Estimated by a model fitted to DFT

P6/mmm ThNi2(0001) on P63/mmc NbSe2(0001) was studied in estimated r2SCAN+rVV10, where its work of separation equals 2.4 J/m². a tetragonal Ta₂Ni(211)/trigonal PtSe₂(0001) stack was studied in estimated r2SCAN+rVV10, where its work of separation equals 2.1 J/m². Within estimated r2SCAN+rVV10, Zr(0001) on BiOCl(001) (matlockite structure) (remark: this method failed a lab check: a work of adhesion's change between two substrates) is found to have a work of separation of 2 J/m². Within estimated r2SCAN+rVV10, a hexagonal TaB₂(10-11)/orthorhombic Nb₃B₄(001) stack is found to have a work of separation of 3.9 J/m².